Estimated by a model fitted to DFT

β-Ga2O3 (C2/m), Li_Ga-V_Ga pair; ML-estimated HSE06 (remark: shallow levels aren't counted); transition level for 0/-1 relative to the VBM 1.77 eV
θ-Al2O3, Co interstitial in the first coordination shell of one Al atom in an interstitial position; ML-estimated HSE06 (remark: shallow levels aren't counted); +5/+4 level relative to the VBM 1.46 eV
silicon, interstitial Li next to interstitial Si; surrogate HSE06 (remark: shallow levels aren't counted); +3/+1 thermodynamic level (from VBM) 0.13 eV
m-HfO2, nearest-neighbor pair of substitutional Ta on the Hf sublattice and substitutional P on the O sublattice; surrogate HSE06 (remark: shallow levels aren't counted); ε(0/-1) referenced to the valence band edge 4.82 eV